monoclinic SnCaBa$_{2}$Se$_{4}$ in P2/m, Ba_Sn + Sn_Ba antisite pair, charge: 0 by ML-r2SCAN+rVV10 => defect formation energy E$_{form}$ of a closely spaced antisite pair -0.30 eV
triclinic FeCu$_{2}$PO$_{6}$ in P1 by ML-r2SCAN+U => m$_{h}$* 7.2 m₀
amorphous In$_{0.68}$Zn$_{0.28}$W$_{0.04}$O$_{1.42}$ by ML-r2SCAN (remark: a learned potential made the glass) => DC dielectric constant 16.3
(110) cubic PtSb$_{3}$ surface in Im$\bar{3}$ by ML-RPBE => RPBE adsorption energy of N 1.40 eV
rhombohedral Ga$_{2}$MnGe in R$\bar{3}$ by ML-r2SCAN => ΔH$_{f}$ 0.00 eV/atom
(010) orthorhombic InS$_{2}$H surface in Pmn2$_{1}$, from the bulk band edges by ML-HSE06 => VBM depth below vacuum 6.25 eV
Ra2Nb2O7 in Cmc21, W on Nb's site by ML-HSE06 (remark: further charges may be stable) => transition level ε(+1/0) measured from the VBM 3.67 eV
interface of MgS$_{0.875}$Se$_{0.125}$ with Zn$_{0.5625}$Cd$_{0.3125}$Mg$_{0.125}$S$_{0.3125}$Se$_{0.6875}$, coherently strained to (001)-oriented Zn$_{0.625}$Cd$_{0.375}$Se by ML-HSE06 + spin-orbit coupling (remark: this method failed a lab check) => valence-band offset (MgS$_{0.875}$Se$_{0.125}$ minus Zn$_{0.5625}$Cd$_{0.3125}$Mg$_{0.125}$S$_{0.3125}$Se$_{0.6875}$) -1.05 eV
amorphous Se$_{0.69}$Ge$_{0.24}$As$_{0.04}$Ga$_{0.03}$ by ML-HSE06 (remark: a learned potential made the glass) => predicted electronic gap not counting tail states 2.30 eV
tetragonal Ba$_{3}$Ge$_{2}$O$_{7}$ in I4/mmm, C substituting for O (C$_\text{O}$) by ML-r2SCAN with HSE06 band edges (remark: further charges may be stable) => transition level ε(+1/0) measured from the VBM 2.15 eV
rhombohedral ordered Ga$_{1.5}$Al$_{0.5}$O$_{3}$ in R3, neutral missing O atom (v$_\text{O}$), O-rich by ML-r2SCAN => defect formation enthalpy ΔH$_{f}$ 5.44 eV
orthorhombic GaY$_{3}$Se$_{6}$ in Cmc2$_{1}$ by ML-r2SCAN => low-frequency dielectric constant 13.7